Surrogate-model predictions

P-6m2 WN(10-10) on Pm-3m BaMoO3(111) | ML-predicted r2SCAN+rVV10 | W_sep: 3.08 J m-2
CoAl(110) on NaTaO₃(010) | ML-predicted r2SCAN+rVV10 (remark: this method failed a lab check: a work of adhesion's change between two substrates) | W_sep: 0.6 J m-2
DyCl₃(010) (Cmcm)/BaF₂(111) (Fm-3m) interface | ML-predicted r2SCAN+rVV10 | W_sep: 0.25 J m-2
I4/mcm Mo5Ge3(100) on P42/mnm MoO2(100) | ML-predicted r2SCAN+rVV10 | W_sep: 1.69 J m-2